Surrogate-model predictions for known or invented materials (not calculations):

| Formula | Symmetry | System | Method | Remark | Result |
|---|---|---|---|---|---|
| Ta₂O₅–Bi₂O₃ glass (69 mol% Ta₂O₅, 31 mol% Bi₂O₃) | - | - | ML-r2SCAN with HSE06's shift | a learned potential made the glass; this method failed a lab check | estimated Tauc gap 4.25 eV |
| BeZnSe2 | P-4m2 | neutral Zn vacancy, Zn-rich | ML-r2SCAN+rVV10 | - | formation energy 3.70 eV |
| Ba₂AsN₃ | Cmce | - | ML-r2SCAN+rVV10 | - | bulk modulus 86 GPa |
| ZnHfF₆ | R3̄ | - | ML-r²SCAN | - | electron effective mass 0.60 m_e |
| ZrNiIn₂ | Cmcm | interchange of one In atom and one Ni atom, charge: 0 | ML-r²SCAN | - | energy to exchange two nearby atoms 1.53 eV |
| Pd | - | dilute Ti impurity | ML-r²SCAN | - | heat of solution from its element -3.23 eV |
| CsVSeS2 | P-1 | (010) surface, from the bulk band edges | ML-HSE | - | ionization potential 5.06 eV |
| Ge₇Si₇As₄₉Te₃₇ glass (at.%) | - | - | ML-HSE | a learned potential made the glass | estimated gap without tail states 1.50 eV |
| trigonal Pr₂O₃ (0001) grown on rhombohedral MoS₂ (0001) | - | - | ML-r2SCAN+rVV10 with HSE06 band edges | 4f levels left out | valence offset (film less substrate) -1.00 eV |
| Ru₂HgO₅ | P321 | - | ML-r2SCAN, without spin-orbit coupling, over all directions | - | electron effective mass 2.51 m_e |
| Ca₂Cu₄InGa₃ | P4̄m2 | - | ML-r²SCAN | - | estimated band gap 0.00 eV |
| Ba0.5Ca0.5Zr0.75Sn0.25O3/LaInO3 on SrTiO3(001) | - | - | an ML model of a dielectric-dependent hybrid with spin–orbit coupling | this method failed a lab check | hole barrier from the first layer into the second -0.75 eV |
| Mg₅Al₆O₁₄ | P1̄ | - | ML-r²SCAN | - | electronic permittivity by r2SCAN 2.96 |
| ordered In₀.₅Ga₁.₅O₃ | P1̄ | tin atom occupying an indium lattice site, growth conditions giving the lowest defect formation energy | ML-r2SCAN with HSE06 band edges | further charges may be stable | formation energy with Fermi level in mid gap -1.32 eV |
| La₃CuSiSe₇ | P6₃ | lithium atom occupying a lanthanum lattice site | ML-HSE | further charges may be stable | transition level above valence band (0/-1) 0.30 eV |
| ScAl₃Bi₂O₉ | Pbcn | - | ML-r²SCAN | - | estimated band gap 3.45 eV |
| CuZn (110)/CaMoO₄ (001) | - | - | ML-r2SCAN+rVV10 with HSE06 band edges | - | electron barrier 0.60 eV |
| Hf₁₅VO₃₂ | P1 | hafnium monovacancy, growth conditions giving the lowest defect formation energy | ML-r2SCAN with HSE06 band edges | further charges may be stable | formation energy with Fermi level in mid gap 3.70 eV |
| Si₀.₄₇Sr₀.₄₁Mg₀.₁₂O₀.₈₉N₀.₃₈ glass | - | - | ML-r²SCAN | a learned potential made the glass | formation energy -2.51 eV/atom |
| MgZnGe₂As₄ | Pc | - | ML-r²SCAN | - | formation energy -0.27 eV/atom |
| MgSTe (Te fraction 0.5)/InAs interface, coherently strained to (001)-oriented InAs | - | - | ML-HSE06 with spin–orbit coupling | this method failed a lab check | electron barrier from the first layer into the second -1.58 eV |
| TiO₂–HfO₂–SiO₂–La₂O₃ glass (43.1 mol% TiO₂, 39 mol% HfO₂, 15.4 mol% SiO₂, 2.6 mol% La₂O₃) | - | - | ML-r²SCAN | a learned potential made the glass | static dielectric constant 18.8 |
| Ni₂CoSe₄ | Cm | - | ML-r²SCAN | - | resistivity at 300 K 49 μΩ cm |
| YBi₇Ge₆O₂₄ | R3 | - | ML-r²SCAN | - | shear modulus 36.0 GPa |